Machine-learning estimates, not calculations

ML-r2SCAN predicts that Re_Rh bound to a nearest-neighbour Rh vacancy in Rh (space group Fm-3m) (fcc) has a rate-limiting migration barrier of 1.94 eV.
surrogate r2SCAN predicts that Sn_Zr bound to a nearest-neighbour Zr vacancy [-4] in ZrO2 (tetragonal) has a migration barrier of 2.9 eV.